- orthorhombic HgCu2GeS4 (space group Pmn21): ML-r2SCAN max. shear d coefficient 9.6 pC/N
- trigonal Ca5SiTeSe5S (space group P3): ML-r2SCAN+rVV10 and r2SCAN max. shear d coefficient 27.5 pC/N